Learned estimates of DFT results for real and hypothetical materials (not calculations)

Crystal, Method, Remark, Formation energy E_f [eV atom⁻¹]
"melt-quenched amorphous AlSiON (20.3 at.% Al, 17.3 at.% Si, 57.5 at.% O and 5 at.% N)", ML-r2SCAN+rVV10, a learned potential made the glass, -2.89
a-(SiO2)0.524(ZnO)0.235(TiO2)0.171(Al2O3)0.07, ML-r2SCAN+rVV10, a learned potential made the glass, -2.81
amorphous Si89Cr11 oxynitride with 63% N, ML-r2SCAN+rVV10, a learned potential made the glass, -1.62
amorphous Co77Ta17Zr6, ML-r2SCAN, a learned potential made the glass, 0.03